Estimated by a model fitted to DFT

| compound | symmetry | system | theory | remark | result |
|---|---|---|---|---|---|
| HfO2 | Pca21 | Nb at a site normally held by Hf with substitutional Re on the Hf site as its nearest neighbour | ML-predicted HSE06 | shallow levels aren't counted | transition level below conduction band (-1/-2) 1.36 eV |
| alpha-Al2O3 | R-3c | Be atom occupying an Al site paired with a Cu interstitial | ML-estimated HSE06 | - | equilibrium binding energy at the valence band's top -0.22 eV |